The following values are all machine-learning estimates of the named functional's results, rather than calculations or measurements. Some random noise has been added.

The estimated HSE06 number for the binding energy (positive = bound) for neutral defects of the Sc-F pair (Sc_i–F_i) in cubic BN (F-43m) is about 5.71 eV.
We report the estimated HSE06 binding energy of the complex (positive means attraction) for neutral pair from neutral constituents for the (H_Ge + Mo_i) complex in germanium (Ge) as about 2.3 eV.
The value we adopt for the estimated HSE06 binding energy of the complex for neutral defects (positive means attraction) of a vacancy of C next to Cd on C's site in C (Fd-3m) is about 8.6 eV.
What does estimated r2SCAN+rVV10 give for the relaxed separation work of Mg(0001) on LaB6(111) (calcium hexaboride structure) with 11.8 atoms/nm² of zirconium trapped beneath the film (remark: this method has passed no lab check, and failed one on pairs that react)? 2.08 J m-2.
Going by estimated r2SCAN, the relaxed separation work (lower of the values for leaving the impurity on the film or on the substrate) for Nb(110) on Ti-terminated Ti2AlN(0001) (211 MAX structure) with 0.50 ML of aluminum where the two meet (remark: not checked against measurements) should be about 2.9 J m-2.
If you need the segregation energy (energy change on moving the dopant from inside the semiconductor to its most stable interface site) for interstitial copper at the interface of Si(100) with an overlayer of a-Al0.6Si0.4O1.7 (remark: an idealized interface; a learned potential made the glass), estimated r2SCAN gives about 0.0 eV.
Method: estimated r2SCAN; property: bulk-to-interface segregation energy; structure: interstitial sulfur in the interfacial region of ZrSi (FeB type)/Ge(111) (remark: an idealized interface); value: about -2.5 eV.
For a tantalum interstitial defect neighboring an iron interstitial defect in Si, the binding energy for neutral pair from neutral constituents (energy cost of separating the pair) at the estimated HSE06 level of theory is about 1.8 eV.
We report the estimated r2SCAN+rVV10 relaxed work of separation for NiAl(110) bonded to LaScO3(100) (orthorhombic perovskite structure) with 8.7e14 atoms/cm² of manganese in between (remark: this method failed a lab check: a work of adhesion's change between two substrates) as 1.94 J m-2.
If estimated HSE06 is used for the Cd_Ga–B_i complex in GaP (gallium phosphide), the resulting pairing energy for neutral pair from neutral constituents (positive if bound) is 2.0 eV.
In estimated r2SCAN, the best-site segregation energy (interface minus semiconductor interior) associated with the magnesium-on-Si substitution at an interface site in the Zr6FeAl2/Si(100) stack (remark: an idealized interface) is -2.92 eV.
The estimated r2SCAN result for the relaxed separation work of Y(0001) on MgO(001) (rock salt structure) with an amount of fluorine equivalent to 1.50 ML where the two meet (remark: not checked against measurements) is about 0.69 J m-2.
The estimated HSE06 result for the binding energy (positive if they attract) (between neutral defects) of a pair made of O-site Si and Ce-site Ta in fluorite CeO2 is 3.34 eV.
